Estimates from a network trained on simulations for materials that may not exist

| compound | symmetry | theory | remark | result |
|---|---|---|---|---|
| a-S48Se38Sb8Ge6 | - | ML-r²SCAN with HSE06's shift | a learned potential made the glass; this method failed a lab check | predicted Tauc bandgap Eg 1.73 eV |
| Pt4In3Al3Hf2 | #63 | ML-r2SCAN meta-GGA | - | heat of formation -0.86 eV/atom |
| In0.5Ga0.5As0.5625Sb0.4375/Al0.125Ga0.875Sb on GaSb(001) | - | ML-HSE06 + SOC | this method failed a lab check | conduction band offset of Al0.125Ga0.875Sb with respect to In0.5Ga0.5As0.5625Sb0.4375 0.64 eV |
| MgSc–HfO2 interface | - | ML-r2SCAN meta-GGA | a learned potential made the glass | unrelaxed Wad 2.83 J m-2 |
| amorphous P18Te25Se29As28 | - | ML-r²SCAN+rVV10 | a learned potential made the glass | energy of formation from the elements 0.07 eV/atom |
| Fe4Ti8SbAs7O40 | #14 | ML-r²SCAN+U and HSE06 | - | ε(0) 16.6 |
| PdBe7Zn8Se16 | #111 | ML-HSE06 hybrid DFT | - | predicted energy band gap 1.04 eV |
| Bi2La6Sb5P | #127 | ML-r²SCAN+rVV10 | - | elastic shear modulus 32.8 GPa |